Approximate values from a learned model for real and hypothetical materials.

formula & space group & case & functional & remark & result \\
\hline
Zn$_{0.1875}$Mg$_{0.8125}$S$_{0.1875}$Se$_{0.8125}$–CdSSe (37.5% Se) heterointerface (substrate: GaSb(110)) & - & - & ML-HSE06+SOC & this method failed a lab check & valence band offset (first layer relative to the second layer) -0.3 eV \\
HfO$_2$ covered by Ba$_3$Ti, interfacial oxygen 7 nm⁻² & - & - & ML-r²SCAN & a learned potential made the glass & unrelaxed work of separation 2.9 J/m^2 \\
ZnIn$_2$Se$_4$ (zinc indium selenide) & Fd$\bar{3}$m & temperature: 300 & ML-r2SCAN+rVV10 & - & mean κ$_{lat}$ at room temperature with no phonon–isotope scattering (r2SCAN phonon BTE) 4 W m⁻¹ K⁻¹ \\
NiO$_6$Sr$_2$U & Fm$\bar{3}$m & - & ML-r2SCAN+U & without LO-TO splitting & ω$_{max}$(Γ) 784 cm^-1 \\
Nb$_2$OS$_2$ & I4/mmm & (112) surface plane & ML-r2SCAN+rVV10 & - & specific surface energy 0.7 J/m^2 \\
Se$_2$TeY$_2$ & Immm & - & ML-r2SCAN+rVV10 & - & electron effective mass 0.5 m0 \\
Pb(001) on AlF3(01−12) (rhombohedral trifluoride structure) & - & - & ML-r2SCAN+rVV10 with HSE06 band edges & - & Schottky barrier to the conduction band 1.4 eV \\
AgInSTe & I2$_1$2$_1$2$_1$ & - & ML-r²SCAN & - & electronic dielectric permittivity ε$_{el}$ (r2SCAN meta-GGA) 8 \\